Estimated by a model fitted to DFT

Calculations on Na on the In sublattice and Ga at a site normally held by O side by side in bixbyite In2O3 [Ia-3] with estimated HSE06 yield a binding energy (positive if they attract) (Fermi level at the host's own trapped hole's level) of 2.67 eV. With ML-estimated HSE06, we obtain for mobile interstitial Fe in the +2 charge state in Al2O3 [C2/m] (θ-phase) an activation energy for migration of 0.55 eV. With ML-predicted HSE06, we obtain for Ca at a site normally held by Zr and P substituting for Hf side by side in HfZrO4 [Pc] (an ordered alloy) (remark: shallow levels aren't counted) a -1/-3 level relative to the VBM of 4.6 eV. Calculations on a complex of one Sc atom in place of a host Ga atom and an extra O atom between lattice sites at nearest-neighbour separation in β-Ga2O3 with ML-predicted HSE06 (remark: shallow levels aren't counted) yield a depth of the 0/-2 level below the CBM of 1.14 eV. With estimated HSE06, we obtain for La replacing a B atom paired with a Mg_B substitution in cubic BN a Fermi-level-dependent binding energy at mid-gap of 0.12 eV. Calculations on the first-neighbour pair formed by As occupying one Si site and an interstitial Na atom in low quartz (SiO2) with estimated HSE06 yield a binding energy (positive if they attract) (As_Si(-1) + Na_i(+1) → As_Si–Na_i(0)) of 1.65 eV. With ML-HSE06, we obtain for Bi replacing a Ge atom next to N substituting for Ge in germanium a binding energy of the 0 complex of 1.32 eV. With estimated HSE06, we obtain for a single Ge atom replacing Ga in the first coordination shell of P occupying one Ga site in zinc-blende GaP a binding energy of the neutral pair of 0.17 eV. With ML-HSE06, we obtain for the nearest-neighbour pair of Ge occupying one Zn site and substitutional Cl on the O site in wurtzite ZnO a binding energy of the pair in charge state +1 of 0.05 eV. With ML-r2SCAN, we obtain for Br(i) in charge state +1 in YF3 (orthorhombic) a rate-limiting migration barrier of 0.98 eV. With surrogate r2SCAN, we obtain for migration of interstitial Ru in Si2N2O [Cmc21] (orthorhombic, charge +1) a migration barrier of 0.67 eV. With ML-predicted HSE06, we obtain for the nearest-neighbour pair of Si at a site normally held by Ce and Mn at an interstitial site in ceria (CeO2) a binding energy (positive if they attract) (Si_Ce(0) + Mn_i(+3) → Si_Ce–Mn_i(+3)) of 1.64 eV. With ML-HSE06, we obtain for the Be_Hf-Cr_i complex in monoclinic HfO2 [P21/c] an equilibrium binding energy at mid-gap of 2.63 eV. Calculations on Sr_B bound to a nearest-neighbour B vacancy in the +2 charge state in BAs [F-43m] (zinc-blende) with ML-estimated r2SCAN yield a migration enthalpy of 3.5 eV. With ML-estimated HSE06, we obtain for C on S's site next to interstitial Co in molybdenite (MoS2) [P63/mmc] a pair binding energy at total charge +1 of 0.58 eV. Calculations on zirconium in place of one magnesium atom paired with an extra, interstitial hydrogen atom in rock-salt MgO with ML-predicted HSE06 yield a reaction energy gain for Zr_Mg(+2) + H_i(-1) → Zr_Mg–H_i(+1) of 2.17 eV. Calculations on Pd in interstitial configuration, q = +2 in AlN [P63mc] (wurtzite) with surrogate HSE06 yield a diffusion barrier of 1.53 eV. With ML-HSE06, we obtain for the Hf-on-Ga substitution paired with a single Mn atom replacing Ga at nearest-neighbour distance in wurtzite GaN (remark: shallow levels aren't counted) a E(+1/0) − E_VBM of 1.2 eV. Calculations on a vacant O site and a single Ag atom replacing Sn on neighbouring sites in litharge-type SnO with ML-predicted HSE06 yield a pair binding energy (Ag_Sn(-1) + v_O(+2) → Ag_Sn–v_O(+1)) of 0.77 eV. With estimated HSE06, we obtain for substitutional scandium on the titanium sublattice beside magnesium at a titanium site in anatase TiO2 [I41/amd] a fixed-charge binding energy for Mg_Ti(+1) + Sc_Ti(0) → Mg_Ti–Sc_Ti(+1) of 0.55 eV. Calculations on the +2 state of O-site C with an adjacent O vacancy in ZrSiO4 (zircon-type) with estimated HSE06 yield an energy barrier for diffusion (excluding formation) of 2.3 eV. Calculations on a single Cl interstitial paired with the La_Zr substitutional defect at nearest-neighbour distance in monoclinic ZrO2 with ML-predicted HSE06 yield a binding energy (attraction positive) for La_Zr(-1) + Cl_i(-1) → La_Zr–Cl_i(-2) of 0.42 eV. With ML-estimated HSE06, we obtain for Mg on Ge's site next to Si on Ge's site in rutile GeO2 [P42/mnm] a binding energy of the neutral pair of 0.39 eV. With ML-r2SCAN, we obtain for P_i [+1] in zinc-blende AlAs a migration barrier of 0.87 eV. With ML-HSE06, we obtain for a vacancy left by a missing Zn atom adjacent to Nb substituting for In in InGaZnO4 [P2/m] (an ordered alloy) a binding energy with pair and constituents neutral of 5.22 eV. Calculations on In on interstitial sites in the +1 charge state in SnO2 (rutile) with ML-predicted r2SCAN yield a rate-limiting migration barrier of 0.78 eV. Calculations on substitutional carbon on the lanthanum sublattice paired with a copper interstitial in hexagonal La2O3 with surrogate HSE06 yield a complex binding energy, C_La(+1) + Cu_i(+1) → C_La–Cu_i(+2) of 1.03 eV. Calculations on an extra, interstitial O atom beside a F interstitial in zinc-blende GaAs with surrogate HSE06 yield a binding energy (positive if they attract) (F_i(-1) + O_i(0) → F_i–O_i(-1)) of 0.39 eV. With ML-r2SCAN, we obtain for migration of interstitial barium in YOF [R-3m] (rhombohedral, charge +2) a kinetic barrier to long-range diffusion of 2 eV. Calculations on interstitial Ru diffusion in CdTe [F-43m] (zinc-blende, charge +2) with surrogate r2SCAN yield a hopping barrier for long-range diffusion of 0.93 eV. With estimated HSE06, we obtain for a complex of a vanadium interstitial and a N interstitial in c-silicon (remark: shallow levels aren't counted) a charge-state transition level (+1/0) referenced to the VBM of 0.7 eV. With ML-r2SCAN, we obtain for Sb atom at an interstitial site [+1] in WSe2 (bulk 2H) a hopping barrier for long-range diffusion of 1.12 eV.